1. In0.125Al0.875As0.0625Sb0.9375/AlxGa1−xSb (x = 0.375) heterojunction, (110) orientation, at the in-plane lattice constant of GaSb: ML-HSE06 + spin-orbit coupling (remark: this method failed a lab check) band offset VBM(In0.125Al0.875As0.0625Sb0.9375) − VBM(Al0.375Ga0.625Sb) -0.20 eV